Properties predicted by machine learning for materials that may not exist

Formula & Space group & Case & Functional & Result \\
\hline
SrIn6Sn & Cmmm & (110) surface & ML-r2SCAN & E_surf 0.43 J/m² \\
Cd3S2Se & Cc, monoclinic & temperature: 300 & ML-r2SCAN+rVV10 & directionally averaged lattice thermal conductivity κl at 300 K for a monoisotopic composition (Peierls–Boltzmann equation, r2SCAN) 6.1 W/(m·K) \\